ML estimates for materials that may not exist (not simulated directly)

With ML-r2SCAN meta-GGA, we obtain for Ni2SnP (space group Cmcm) a reflectance at 650 nm of 58 %. Calculations on Ti9Rh (space group No. 65) with ML-r2SCAN meta-GGA yield a reflectance at 650 nm of 58 %.